Calculated results with some random noise added

When the nearest-neighbour configuration of the F-on-N substitution and Al occupying one Ga site in wurtzite GaN is calculated with approximate HSE06, the ε(+2/0) above the valence band maximum is 2.5 eV. When the N_C-N_C pair in 4H-SiC is calculated with approximate HSE06 (remark: N_C–N_C(+1) may not be converged), the transition level above valence band (+1/0) is 3.47 eV. When the Al_Zr-Sr_Zr pair in baddeleyite (ZrO2) is calculated with approximate HSE06 (remark: the host may rearrange around Al_Zr–Sr_Zr(-1)), the transition level above valence band (-1/-3) is 2.49 eV. We ran approximate HSE on interstitial vanadium adjacent to a substitutional gold dopant in c-Si and found that its transition level above valence band (+1/0) is -0.2 eV. We ran approximate HSE06 on B in place of one Al atom next to a V_Al vacancy in wurtzite AlN [P63mc] (remark: B_Al–v_Al(+3) can rearrange into a lower defect; the host may rearrange around B_Al–v_Al(+3); B_Al–v_Al can rearrange into a lower defect) and found that its (+3/+1) level measured from the valence band maximum is 0.67 eV. We ran approximate HSE06 on substitutional C on the O site paired with F on the O sublattice at nearest-neighbour distance in beta-Ga2O3 [C2/m] and found that its location of ε(+1/-1) above the valence band edge is 2.9 eV. When a complex of As at a Si site and interstitial O in α-quartz SiO2 is calculated with approximate HSE06, the E(0/-1) − E_VBM is 3.07 eV. We ran approximate HSE06 on substitutional Sr on the Hf sublattice in HfZrO4 [Pc] (an ordered alloy) and found that its transition level above valence band (0/-2) is 0.79 eV. We ran approximate HSE06 on the nearest-neighbour pair of one Ge atom in place of a host Al atom and the Ge_Al substitutional defect in α-Al2O3 [R-3c] and found that its 0/-2 ionization level above the VBM is 5.58 eV. We ran approximate HSE06 on a C atom occupying a N site next to the N vacancy in zinc-blende BN (remark: C_N–v_N can rearrange into a lower defect) and found that its position of the +2/+1 level above the VBM is 1.86 eV. When a nearest-neighbor pair of a H atom at an interstitial site and a Sn atom occupying a Ga site in zinc-blende GaAs [F-43m] is calculated with approximate HSE06, the thermodynamic charge transition level (+2/0) from the valence band is 0.64 eV. When the Mg_Hf-Ti_Hf pair in polar orthorhombic HfO2 is calculated with approximate HSE06 (remark: the host may rearrange around Mg_Hf–Ti_Hf(+1); a lower state of Mg_Hf–Ti_Hf(+1) may be missing; the host may rearrange around Mg_Hf–Ti_Hf(0)), the ε(+1/0) − E_V is 0.31 eV. When As at a Si site next to a vacant Si site in zinc-blende SiGe (an ordered alloy) is calculated with approximate HSE06 (remark: As_Si–v_Si(-1) can rearrange into a lower defect; As_Si–v_Si(-2) can rearrange into a lower defect), the transition level for -1/-2 relative to the VBM is 1.26 eV. We ran approximate HSE06 on Mo at a site normally held by In with a single F interstitial as its nearest neighbour in bixbyite In2O3 (remark: Mo_In–F_i(+2) is lower with its parts further apart) and found that its transition level above valence band (+2/+1) is 1.36 eV. When the La_Hf-N_O pair in hafnon (HfSiO4) is calculated with approximate HSE06 (remark: La_Hf–N_O(+1) has rearranged away from the named sites; the host may rearrange around La_Hf–N_O(+1)), the E(+1/0) − E_VBM is 2.03 eV. When the V_O defect in the first coordination shell of interstitial H in bixbyite Y2O3 is calculated with approximate HSE06 (remark: the atom fills the vacancy), the E(+1/-1) − E_VBM is 5.21 eV. When Mg on Si's site next to Mg on Si's site in β-Si3N4 is calculated with approximate HSE06 (remark: Mg_Si–Mg_Si(-4) may not be converged), the thermodynamic charge transition level (-3/-4) from the valence band is 3.08 eV. When a single O vacancy as a nearest neighbour of the N_O substitutional defect in rutile SnO2 is calculated with approximate HSE06 (remark: N_O–v_O(+6) may not be converged; the host may rearrange around N_O–v_O(+6)), the ε(+6/+2) above the valence band maximum is -0.32 eV.